Compound & Space group & Method & Shear modulus [GPa] \\
\hline
cubic Ru$_{2}$NbGe & Fm$\bar{3}$m & ML-DFT-r2SCAN & 65 \\
tetragonal MgSiRh$_{2}$ & P4/mmm & ML-DFT-r2SCAN & 89 \\
RuLi2SbO6 & R-3 & ML-DFT-r2SCAN & 78 \\
Ra3O & P63/mcm & ML-DFT-r2SCAN & 5.5 \\
orthorhombic Li$_{2}$BaFeInAs$_{3}$ & Pmmn & ML-DFT-r2SCAN & 30.5 \\
rhombohedral CuInSn$_{3}$S$_{8}$ & R3m & ML-r2SCAN+rVV10 & 28.0 \\
orthorhombic Ca$_{2}$SnSe$_{4}$ & Pnma & ML-DFT-r2SCAN & 15.6 \\
Pt5SeS4 & P42/m & ML-DFT-r2SCAN & 40.2 \\